formula & space group & functional & low-frequency dielectric constant \\
\hline
sodium hexafluorobismuthate (NaBiF₆) & R3̄ & ML-DFT-r2SCAN & 4.57 \\
ordered Sr$_{0.375}$Ca$_{0.625}$Te & R-3m & ML-r2SCAN and r2SCAN+rVV10 & 10.9 \\
Sc$_{2}$Ga$_{2}$Ge$_{3}$N$_{8}$ & P1 & ML-DFT-r2SCAN & 12.0 \\
YBa2Cr3S8 & I4/mcm & ML-r2SCAN and HSE06 & 15.5 \\
TlAl2F9 & P321 & ML-DFT-r2SCAN & 6.11 \\
IrS2 & Pnma & ML-DFT-r2SCAN & 17.7 \\
Sr$_{3}$Ga$_{4}$O$_{9}$ & P-1 & ML-r2SCAN0 & 8.8 \\
La2Sm3Re5O25 & P-3m1 & ML-DFT-HSE06 & 8.0 \\